ML-r2SCAN+rVV10 shifted to the HSE06 gap gives RhCd₃Sr₆RbS₁₁ (space group R3̄m) a direct absorption at 589 nm of 0.0 per μm.
ML-r2SCAN+U+rVV10 shifted to the HSE06 gap gives VInAsF₆ (space group P3) a direct absorption at 589 nm of 0.0 per μm.
ML-r2SCAN+rVV10 shifted to the HSE06 gap gives PaLaCa₂As₄ (space group P2/m) a direct absorption at 589 nm of 33.6 per μm.
ML-r2SCAN+rVV10 shifted to the HSE06 gap predicts that Sn₃CdPu₄I₂₄ (space group I4̄2m) has a direct absorption at 589 nm of 7.0 per μm.
ML-r2SCAN+U shifted to the HSE06 gap gives RbCuCl3 (space group C2/c) a direct absorption at 589 nm of 0.0 per μm.
ML-r2SCAN shifted to the HSE06 gap predicts that MgAgKF₆ (space group P312) has a direct absorption at 589 nm of 0.0 per μm.
ML-r2SCAN+rVV10 shifted to the HSE06 gap gives Ag₂BaSiSeS₃ (space group P1) a direct absorption at 589 nm of 0.0 per μm.
ML-r2SCAN shifted to the HSE06 gap gives GaBaLiF₆ (space group P312) a direct absorption at 589 nm of 0.0 per μm.
ML-r2SCAN+rVV10 shifted to the HSE06 gap predicts that Y₂Te₂S (space group C2/m) has a direct absorption at 589 nm of 0.9 per μm.
ML-r2SCAN shifted to the HSE06 gap predicts that PbLa2Te4 (space group I-42d) has a direct absorption at 589 nm of 5.8 per μm.
ML-r2SCAN shifted to the HSE06 gap gives Lu₃SeO₉B (space group P1) a direct absorption at 589 nm of 0.0 per μm.
ML-r2SCAN+rVV10 shifted to the HSE06 gap gives Sn₂Sr₄O₉ (space group Pbam) a direct absorption at 589 nm of 0.0 per μm.